Estimates, from a fitted model

For each compound: ML-estimated room-temperature thermal conductivity [W/mK]; ML-estimated average atomic volume [Å³]
MgSi0.25Ge0.75N2Yb0.02O0.03, 11, 11.5
Co4NdP12 (Im-3), 8, 14.2
Ge0.8Sb0.2, 7.6, 24
Re3Se4F, 1.4, 21
F9GeN3Ni2Se6, 1.1, 18.6
Ba3Hf2S7, 1.0, 26
Ag2EuLi2Sb2, 1.2, 22
Sc1.33Nd0.67Si2O7, 3.9, 12.1